Learned estimates of DFT results for materials that may not exist

| crystal | space group | functional | result |
|---|---|---|---|
| PV3O8 | C2/m | ML-hybrid DFT (HSE06) | double refraction 0.194 |
| BaCa5Te6 | C2/m | ML-r2SCAN+rVV10 shifted to the HSE06 gap | refractive index extrapolated to infinite wavelength 2.41 |
| LaIrCa2 | Cmcm, orthorhombic | ML-DFT (r2SCAN) | Debye-averaged speed of sound 1.98 km/s |
| AlAsS4 | I4_1/amd, tetragonal | ML-DFT (r2SCAN) | electron effective mass me* along the c direction 0.93 mₑ |
| WMo2GaSi5 | P-1, triclinic | ML-DFT (r2SCAN) | volume-normalised absorption cross-section of a small spherical particle in water over 700–1350 nm 2.69 μm²/μm³ |
| MgWF6 | R-3, rhombohedral | ML-r2SCAN+U | ⟨ωph⟩ 285 cm^-1 |
| Mg12Co6Pt | Im-3 | ML-DFT (r2SCAN) | spin polarization ratio at the Fermi level -12 % |
| Ac2Zn6BiSb6O23 | P2, monoclinic | ML-GW (G₀W₀@r2SCAN) | estimated Eg^dir (with SOC) 2.11 eV |
| TiMn5Te6Se5 | Cm, monoclinic | ML-r2SCAN+rVV10 | ρ0λ along the best axis 33.6 ×10⁻¹⁶ Ω m² |
| AlB2-type YSi2(10-10) on a BeTe(100) substrate, coincidence cell 2 | - | ML-r2SCAN+rVV10 | minimum distance across the interface d_min 2.18 Å |
| Si0.1875Ge0.8125/Si0.5Ge0.5 heterojunction (substrate: GaSb(001)) | - | ML-HSE06 + spin-orbit coupling | estimated band gap of the second layer 0.207 eV |
| Rb2PuCl6 | P-3m1, trigonal | ML-r2SCAN+rVV10 | valence-band density-of-states effective mass 5.7 mₑ |